Machine-learning estimates, not calculations

At the ML-estimated HSE06 level, the S_O-Ni_i complex in monoclinic HfO2 (P21/c) shows a binding energy, neutral complex from neutral partners of 0.65 eV.
At the estimated HSE06 level, the C_Al-Cd_Al pair in alpha-Al2O3 (R-3c) (remark: shallow levels aren't counted) shows a ε(0/-1) referenced to the valence band edge of 5.18 eV.